Rough figures, taken from calculations and perturbed at random

LiTaO3 in R3c, diffusing Au interstitials in charge state +1, rhombohedral; approximate r2SCAN (remark: The r2SCAN search in 80 sites also met a path whose top is at only about 1.3 eV); hopping barrier for long-range diffusion (within the (0 0 1) plane) 1.38 eV
wurtzite AlN, Ga_Al-V_Al pair; approximate HSE06 (remark: Ga_Al–v_Al can rearrange into a lower defect; v_Al can rearrange into a lower defect); binding energy (positive if they attract) (Fermi level at mid-gap) 0 eV
BN in P63/mmc, Pd migration by the interstitial mechanism, hexagonal, charge 0; approximate r2SCAN; activation energy for migration (within the (0 0 1) plane) 0.19 eV
alpha-Al2O3, C_O-Zr_Al pair; approximate HSE06; ε(+2/+1) − E_V 2.54 eV
wurtzite GaN, vacant N site as a nearest neighbour of Fe on the Ga sublattice; approximate HSE06; binding energy for Fe_Ga(-1) + v_N(+1) → Fe_Ga–v_N(0) 1.32 eV
polar orthorhombic HfO2 in Pca21, 1NN complex of Sr on the Hf sublattice with an extra H atom between lattice sites; approximate HSE06; position of the -1/-3 level above the VBM 4.39 eV
diamond cubic Si, In on Si's site next to interstitial Co; approximate HSE06; binding energy of the 0 complex 0.32 eV
4H-SiC, nearest-neighbor pair of substitutional silicon on the carbon sublattice and fluorine replacing a carbon atom; approximate HSE06; binding energy (positive if they attract) (between neutral defects) 1.39 eV
beta-Ga2O3, complex of substitutional calcium on the gallium sublattice and a V_Ga vacancy; approximate HSE06 (remark: Ca_Ga–v_Ga can rearrange into a lower defect; v_Ga can rearrange into a lower defect); fixed-charge binding energy for Ca_Ga(-1) + v_Ga(0) → Ca_Ga–v_Ga(-1) 1.07 eV
zinc-blende GaAs, complex of S at a site normally held by As and the S_As substitutional defect at nearest-neighbour separation; approximate HSE06 (remark: the host may rearrange around S_As–S_As(0)); pair binding energy (S_As(+1) + S_As(+1) + 2 e⁻ → S_As–S_As(0)) -0.02 eV
hexagonal La2O3, hafnium replacing a lanthanum atom paired with an extra, interstitial oxygen atom; approximate HSE06; fixed-charge binding energy for Hf_La(+1) + O_i(0) → Hf_La–O_i(+1) 0.08 eV
SnO2, Sc on Sn moving with a neighbouring V_Sn carrying total charge -5, rutile; approximate r2SCAN (remark: r2SCAN's barrier changed by -0.33 eV from the smaller supercell to the larger, so it may not be converged in the cell's size; The guest and the vacancy have formal charges of one sign, so they may repel, and be kept together only by the definition); migration barrier (in all three dimensions) 2.58 eV